Estimates for ideal, clean interfaces

Crystal & Theory & Remark & Work of separation [J/m²] \\
\hline
cubic LuPd(111) on top of tetragonal barium orthostannate (001) & ML-estimated r²SCAN+rVV10 & this method failed a lab check: work of separation & 1.6 \\
Fm-3m Ag(111) on Pm-3n Nb3Te(111) & ML-estimated r²SCAN+rVV10 & - & 2.5 \\